Estimated by a model fitted to DFT

With ML-estimated DFT (r2SCAN), we obtain for interstitial zirconium (Zr_i) diffusion in GaP (doubly positive) a migration barrier of 1.78 eV.
With ML-predicted hybrid DFT (HSE06), we obtain for interstitial Mn next to interstitial Ni in diamond cubic Si (Fd-3m) (remark: shallow levels aren't counted) a transition level below conduction band (+2/+1) of 0.84 eV.
With estimated hybrid DFT (HSE06), we obtain for the In_Ge-Be_Ge associate in hexagonal GeO2 (remark: shallow levels aren't counted) a transition level above valence band (-1/-2) of 3.32 eV.
With surrogate hybrid DFT (HSE06), we obtain for the Ga_Be-B_Be associate in wurtzite BeO (No. 186) (remark: shallow levels aren't counted) a transition level below conduction band (-3/-4) of 0.66 eV.
With ML-predicted hybrid DFT (HSE06), we obtain for Si on Al's site next to interstitial Cl in wurtzite AlN (P63mc) (remark: shallow levels aren't counted) a transition level above valence band (0/-2) of 5.53 eV.
Calculations on the Ga_P-Ga_P associate in InP with surrogate hybrid DFT (HSE06) yield a binding energy (positive if they attract) (Ga_P(-1) + Ga_P(0) → Ga_P–Ga_P(-1)) of 0.67 eV.
Calculations on Sb migration by the interstitial mechanism in ZrO2 (P21/c) (monoclinic, charge +3) with ML-predicted DFT (r2SCAN) yield a migration barrier of 2.35 eV.
Calculations on the Mo_Si-La_Hf associate in HfSiO4 (No. 141) with ML-hybrid DFT (HSE06) yield a binding energy (positive if they attract) (between neutral defects) of 3.73 eV.
Calculations on the Mg_Zr-Mg_Zr associate in ordered Hf0.5Zr0.5O2 (No. 7) (compositionally ordered alloy) with estimated hybrid DFT (HSE06) yield a binding energy (positive if they attract) (Mg_Zr(-2) + Mg_Zr(-2) → Mg_Zr–Mg_Zr(-4)) of -0.53 eV.
Calculations on the Be_i-K_Ga associate in GaAs with ML-estimated hybrid DFT (HSE06) (remark: shallow levels aren't counted) yield a transition level above valence band (+1/0) of 0.02 eV.
With ML-estimated hybrid DFT (HSE06), we obtain for the Te_S-Ba_Mo associate in 2H-MoS2 (No. 194) a binding energy (positive if they attract) (Ba_Mo(-2) + Te_S(0) → Ba_Mo–Te_S(-2)) of 0.1 eV.
With ML-hybrid DFT (HSE06), we obtain for a defect pair of a missing Ce atom and a Ge dopant on a Ce site in ceria (CeO2) (Fm-3m) (remark: shallow levels aren't counted) a transition level above valence band (0/-1) of 1.29 eV.